Within ML-r2SCAN+rVV10, tetragonal SnMnTl2Se4 in #121 (temperature: 300 K) is found to have a monoisotopic lattice thermal conductivity of 0.47 W/m·K.
Within ML-r2SCAN+rVV10, cubic Ac4SiS8 in #216 is found to have an average LTC at 300 K excluding isotope scattering, from r2SCAN Boltzmann transport calculations of 2.13 W/m·K.
monoclinic RuDyBa2O6 in #9 (temperature: 300 K) was studied in ML-r2SCAN meta-GGA, where its monoisotopic lattice thermal conductivity equals 2.32 W/m·K.
orthorhombic SnAl2Mg3Ge2N8 in #31 (temperature: 300) was studied in ML-r2SCAN meta-GGA, where its average LTC at 300 K excluding isotope scattering, from r2SCAN Boltzmann transport calculations equals 63 W/m·K.
Within ML-r2SCAN meta-GGA, monoclinic TiU2Sr2N2O7 in #15 (temperature: 300 K) is found to have a monoisotopic lattice thermal conductivity of 2.61 W/m·K.
Within ML-r2SCAN+rVV10, hexagonal Sn4Ag3CuIn4Te12 in #173 (temperature: 300 K) is found to have a monoisotopic lattice thermal conductivity of 0.60 W/m·K.
Within ML-r2SCAN meta-GGA, monoclinic Tl2Na2B10O17 in #15 is found to have an average LTC at 300 K excluding isotope scattering, from r2SCAN Boltzmann transport calculations of 0.96 W/m·K.
Within ML-r2SCAN meta-GGA, K2Pt3S4 in Fddd (at 300 K) is found to have a monoisotopic lattice thermal conductivity of 1.87 W/m·K.
tetragonal CuHgO in #139 (temperature: 300 K) was studied in ML-r2SCAN meta-GGA, where its monoisotopic lattice thermal conductivity equals 2.82 W/m·K.
LiHo3Ru2O8F2 in C2/c was studied in ML-r2SCAN meta-GGA, where its average LTC at 300 K excluding isotope scattering, from r2SCAN Boltzmann transport calculations equals 3.3 W/m·K.
Within ML-r2SCAN+rVV10, tetragonal ordered In0.5Ga0.5Sb in #115 (temperature: 300) is found to have an average LTC at 300 K excluding isotope scattering, from r2SCAN Boltzmann transport calculations of 14.7 W/m·K.
Within ML-r2SCAN meta-GGA, monoclinic VZnBiO5 in #14 (temperature: 300 K) is found to have a monoisotopic lattice thermal conductivity of 1.82 W/m·K.
triclinic SrCaBaAsP in #2 (temperature: 300 K) was studied in ML-r2SCAN+rVV10, where its monoisotopic lattice thermal conductivity equals 1.26 W/m·K.
tetragonal HgCu2GeS4 in #82 was studied in ML-r2SCAN+rVV10, where its average LTC at 300 K excluding isotope scattering, from r2SCAN Boltzmann transport calculations equals 1.41 W/m·K.
Within ML-r2SCAN meta-GGA, triclinic Re2Mo10ThPbTe4S12 in #2 (temperature: 300) is found to have an average LTC at 300 K excluding isotope scattering, from r2SCAN Boltzmann transport calculations of 1.09 W/m·K.
Within ML-r2SCAN+U, NiPtF6 in R-3 (at 300 K) is found to have a monoisotopic lattice thermal conductivity of 11.6 W/m·K.
Within ML-r2SCAN meta-GGA, triclinic MgCa10Ba2As2P6 in #2 is found to have an average LTC at 300 K excluding isotope scattering, from r2SCAN Boltzmann transport calculations of 1.47 W/m·K.
trigonal Ag4AlPSe2S2 in #156 (temperature: 300 K) was studied in ML-r2SCAN meta-GGA, where its monoisotopic lattice thermal conductivity equals 0.52 W/m·K.
Within ML-r2SCAN+rVV10, tetragonal Al2Te5 in #87 (temperature: 300 K) is found to have a monoisotopic lattice thermal conductivity of 3.6 W/m·K.
Within ML-r2SCAN meta-GGA, tetragonal Pt4TiO10 in #136 (temperature: 300) is found to have an average LTC at 300 K excluding isotope scattering, from r2SCAN Boltzmann transport calculations of 38 W/m·K.
Within ML-r2SCAN meta-GGA, SrCaB2O5 in C2 (at 300 K) is found to have a monoisotopic lattice thermal conductivity of 2.48 W/m·K.
Within ML-r2SCAN+rVV10, orthorhombic In2ZnAs2I2 in #31 (temperature: 300) is found to have an average LTC at 300 K excluding isotope scattering, from r2SCAN Boltzmann transport calculations of 1.74 W/m·K.
Within ML-r2SCAN+U, monoclinic FeZnF5 in #14 (temperature: 300 K) is found to have a monoisotopic lattice thermal conductivity of 2.16 W/m·K.
Within ML-r2SCAN meta-GGA, orthorhombic BiYSiO5 in #61 (temperature: 300 K) is found to have a monoisotopic lattice thermal conductivity of 2.69 W/m·K.
orthorhombic Ga3AcSrO7 in #35 (temperature: 300 K) was studied in ML-r2SCAN meta-GGA, where its monoisotopic lattice thermal conductivity equals 1.55 W/m·K.
LiMg2YSe4 in I-4 (temperature: 300) was studied in ML-r2SCAN meta-GGA, where its average LTC at 300 K excluding isotope scattering, from r2SCAN Boltzmann transport calculations equals 4.1 W/m·K.
Fe2CuSiHgF13 in Cc (at 300 K) was studied in ML-r2SCAN+U, where its monoisotopic lattice thermal conductivity equals 1.10 W/m·K.
cubic HfMnBa2O6 in #225 (temperature: 300 K) was studied in ML-r2SCAN+U, where its monoisotopic lattice thermal conductivity equals 11.3 W/m·K.
monoclinic CsYCaBaTe4 in #10 (temperature: 300) was studied in ML-r2SCAN meta-GGA, where its average LTC at 300 K excluding isotope scattering, from r2SCAN Boltzmann transport calculations equals 1.97 W/m·K.
tetragonal As2P2S7 in #129 (temperature: 300 K) was studied in ML-r2SCAN+rVV10, where its monoisotopic lattice thermal conductivity equals 1.07 W/m·K.
monoclinic SnCdRb2S4 in #15 (temperature: 300 K) was studied in ML-r2SCAN meta-GGA, where its monoisotopic lattice thermal conductivity equals 0.43 W/m·K.
rhombohedral yttrium indium oxide in #148 (temperature: 300) was studied in ML-r2SCAN meta-GGA, where its average LTC at 300 K excluding isotope scattering, from r2SCAN Boltzmann transport calculations equals 11.1 W/m·K.